crystal, space group, system, method, remark, result
Fm-3m ErAs(100)/Fm-3m BaO(100) Schottky contact, -, -, ML-r²SCAN+rVV10 with HSE06 band edges, this method failed a lab check; 4f levels left out, n-type Schottky barrier 0.3 eV
trigonal Rb3KMg2H8, "P-3m1, #164", -, ML-r2SCAN, -, estimated band gap 4.3 eV
rhombohedral ZnIn2S4, "R-3, #148", evaluated at temperature T = 300 K, ML-r2SCAN, -, phonon thermal conductivity of the isotopically pure crystal 4 W/m·K
tetragonal Mo11V4(101) slab, "P42/mnm, #136", -, ML-r2SCAN, -, surface formation energy 3.2 J/m²
O5H6Cl2N2, Pc, -, ML-r²SCAN+rVV10, -, effective hole mass 8 m0
amorphous La0.6B0.4O1.054N0.297, -, -, ML-r2SCAN, a learned potential made the glass, zero-frequency dielectric constant 20
Ag, -, dilute La impurity, ML-r2SCAN, -, ΔH_sol (elemental solute reference) 0.0 eV
CaBaPdSi3, Pmm2, -, ML-r2SCAN, -, plasma energy 3.2 eV
Sc6AgSn2, P-62m, -, ML-r2SCAN, -, plasma energy 2.5 eV
β-Al1.25In0.25Ga0.5O3/β-(InxGa1−x)2O3 (x = 0.125) (substrate: β-Al1.25In0.5Ga0.25O3(001)), -, -, an ML model of a dielectric-dependent hybrid with spin–orbit coupling, this method failed a lab check, conduction band lineup (β-In0.25Ga1.75O3 measured from β-Al1.25In0.25Ga0.5O3) -0.8 eV
Au4Cu, P-3m1, -, ML-r2SCAN, -, E_form 0.0 eV atom⁻¹
Re(0001)/single-layer MoS2 contact, -, -, ML-r²SCAN+rVV10 with HSE06 band edges, this method failed a lab check, n-type Schottky barrier 0.6 eV
tetragonal Mn6FeNi, "P4/mmm, #123", -, ML-r2SCAN, -, plasma energy 3.3 eV
amorphous La45Y55, -, -, ML-r2SCAN, a learned potential made the glass; the modulus is about 15% above a fully relaxed glass's, E 31 GPa
crystalline ZnCrN2 on an Al2O3 substrate, -, -, ML-r2SCAN, a learned potential made the glass; this method failed a lab check, effective work function 4.1 eV
amorphous As39Ge16S20Sb25, -, -, ML-r²SCAN+D3, a learned potential made the glass, form. energy 0.0 eV atom⁻¹
InxGa1−xSb (x = 0.1875)/Hg0.25Zn0.125Mg0.625Se (substrate: GaSb(110)), -, -, ML-HSE06 with spin–orbit coupling, this method failed a lab check, valence band lineup (In0.1875Ga0.8125Sb measured from Hg0.25Zn0.125Mg0.625Se) 1.8 eV
Zr2TiSi11Ni4Bi4As4, P-1, -, ML-r2SCAN, -, E_form -0.3 eV atom⁻¹
LuZrNbO5, C2/c, at 300 K, ML-r2SCAN, -, phonon thermal conductivity of the isotopically pure crystal 5 W/m·K
monoclinic S5I2O18(110) slab, "C2/c, #15", -, ML-r²SCAN+rVV10, -, ionization potential (IP) 8.7 eV
monoclinic Na2MgPuS4, "P2/m, #10", -, ML-r2SCAN, -, electron effective mass 11 m0
cubic AuTiTcRu, "F-43m, #216", -, ML-r2SCAN, -, E_form -0.2 eV atom⁻¹
L21 Cu2MnSn(110) slab, -, -, ML-RPBE, -, ΔE_H (RPBE) -0.2 eV
Ca2NF, Fd-3m, "S on F's site, in the growth that favours it most", ML-r²SCAN with HSE06 band edges, further charges may be stable, defect formation energy E^f for a mid-gap Fermi level 0.9 eV